Machine-learning estimates, not calculations

With ML-estimated r2SCAN, we obtain for sodium hopping via vacancies in Y2O3 in Ia-3 (bixbyite, on Y's site, paired with a vacancy of Y, charge -5) a migration barrier of 2.33 eV.
With ML-predicted HSE06, we obtain for one Ge atom in place of a host Al atom in the first coordination shell of Li on the Al sublattice in α-Al2O3 in R-3c a binding energy (positive if they attract) (Ge_Al(+1) + Li_Al(0) → Ge_Al–Li_Al(+1)) of 0.45 eV.
Calculations on Ga on C's site next to Sn on Si's site in 4H-SiC in P63mc with ML-HSE06 yield a binding energy for E_F pinned at mid-gap of -0.25 eV.
Calculations on the first-neighbour pair formed by a single W atom replacing Hf and the Lu-on-Hf substitution in HfO2 in Pca21 with ML-predicted HSE06 yield a binding energy (positive if they attract) (Lu_Hf(-1) + W_Hf(-1) → Lu_Hf–W_Hf(-2)) of -0.08 eV.
Calculations on Sn at a site normally held by Al in the first coordination shell of W at a site normally held by Al in wurtzite AlN with ML-estimated HSE06 yield a complex binding energy with E_F at the valence band's top of -1.67 eV.
With estimated HSE06, we obtain for Ca on the In site next to Cl replacing an O atom in bixbyite In2O3 a binding energy associated with Ca_In(0) + Cl_O(+1) → Ca_In–Cl_O(+1) of 0.32 eV.
Calculations on interstitial F next to interstitial vanadium (V, which isn't a vacancy) in zinc-blende SiGe in F-43m (an ordered alloy) with ML-estimated HSE06 yield a binding energy E$_b$ (neutral defects, positive = bound) of 1.69 eV.
With estimated HSE06, we obtain for an interstitial Na atom with the F interstitial as its nearest neighbour in diamond-cubic Ge in Fd-3m a binding energy (positive if they attract) (Fermi level at mid-gap) of 0.53 eV.
Calculations on a complex of Lu substituting for Ga and Re substituting for Ga at nearest-neighbour separation in β-Ga2O3 in C2/m with surrogate HSE06 yield an equilibrium binding energy at the host's own trapped hole's level of -0.8 eV.
With estimated HSE06, we obtain for N substituting for Si paired with an extra, interstitial Cu atom in silicon a reaction energy gain for N_Si(-1) + Cu_i(+1) → N_Si–Cu_i(0) of 1.51 eV.
With surrogate HSE06, we obtain for substitutional Mo on the Zr site with the Li interstitial as its nearest neighbour in monoclinic ZrO2 (remark: shallow levels aren't counted) a transition level above valence band (+3/+2) of 2.59 eV.
With ML-predicted HSE06, we obtain for an extra, interstitial Co atom beside C in place of one Ga atom in hexagonal GaN (remark: shallow levels aren't counted) a transition level above valence band (+1/0) of 2.86 eV.
Calculations on C on O's site next to interstitial Cr in tetragonal SrTiO3 with estimated HSE06 yield a binding energy, neutral complex from neutral partners of 1.24 eV.
Calculations on the nearest-neighbour pair of La substituting for Sn and Cl at an interstitial site in rutile SnO2 in P42/mnm with ML-predicted HSE06 yield a defect-pair binding energy for La_Sn(+1) + Cl_i(+1) → La_Sn–Cl_i(+2) of 0.78 eV.
Calculations on S at a N site next to a Ti_Si substitution in β-Si3N4 with ML-predicted HSE06 yield a binding energy (positive if they attract) (S_N(+1) + Ti_Si(-1) → S_N–Ti_Si(0)) of 1.27 eV.
With surrogate r2SCAN, we obtain for substitutional Sr on the Ti sublattice diffusing with a Ti vacancy in TiC in Fm-3m (rock-salt) an energy barrier for diffusion (excluding formation) of 4.02 eV.
With ML-estimated HSE06, we obtain for the Nb_Si-V_O pair in α-quartz SiO2 (remark: shallow levels aren't counted) a +3/+1 transition level relative to the CBM (downward) of 6.11 eV.
With ML-HSE06, we obtain for one La atom in place of a host In atom and a vacancy on the In sublattice on neighbouring sites in zinc-blende InP a binding energy (Fermi level at the valence band's top) of 0.54 eV.
Calculations on the nearest-neighbour pair of Li at an interstitial site and a single Be interstitial in wurtzite ZnO with estimated HSE06 (remark: shallow levels aren't counted) yield a +3/+1 level relative to the VBM of 2.35 eV.